Machine-learning estimates, not calculations

a niobium monoboride (010)/niobium(110) junction was studied in surrogate r²SCAN+rVV10, where its interface separation energy equals 4.39 J/m^2.
a praseodymium oxytelluride (103)/zirconium trisulfide (001) junction was studied in surrogate r²SCAN+rVV10, where its interface separation energy equals 0.54 J/m^2.
Within surrogate r²SCAN+rVV10, P6/mmm ScB2(0001) on P63mc ZnS(0001)A (remark: this method failed a lab check: work of separation) is found to have an interface separation energy of 1.95 J/m^2.
an iron monostannide (20-21)/bcc tungsten(110) junction was studied in surrogate r²SCAN+rVV10, where its interface separation energy equals 3.4 J/m^2.
an aluminum diboride (0001)/titanium diboride (10-11) junction was studied in surrogate r²SCAN+rVV10, where its interface separation energy equals 3.44 J/m^2.
Within surrogate r²SCAN+rVV10, a Mn2Au(001)/LaPd3(100) junction is found to have an interface separation energy of 3.41 J/m^2.
Within surrogate r²SCAN+rVV10, a silver gallium selenide (101)/osmium diantimonide (010) junction is found to have an interface separation energy of 0.75 J/m^2.
Within surrogate r²SCAN+rVV10, a platinum manganese (101)/lead chloride (101) junction (remark: this method failed a lab check: work of separation) is found to have an interface separation energy of 0.75 J/m^2.
Within surrogate r²SCAN+rVV10, a strontium nitride bromide (0001)/yttrium tantalate (010) junction is found to have an interface separation energy of 0.35 J/m^2.
P4/nmm InBi(001) on P6/mmm YCu5(10-10) was studied in surrogate r²SCAN+rVV10, where its interface separation energy equals 1.49 J/m^2.
Within surrogate r²SCAN+rVV10, Im-3m Na(110) on Pnma YCuS2(100) (remark: this method failed a lab check: work of separation) is found to have an interface separation energy of 0.74 J/m^2.
an yttrium monosilicide (010)/copper(I) chloride (111)A junction was studied in surrogate r²SCAN+rVV10 (remark: this method failed a lab check: work of separation), where its interface separation energy equals 1.75 J/m^2.